Compound & Space group & Theory & Predicted band gap [eV] \\
\hline
NbTcB3 & C2/m & ML-r²SCAN & 0.00 \\
Mn6TaZn5 & Immm & ML-r²SCAN & 0.00 \\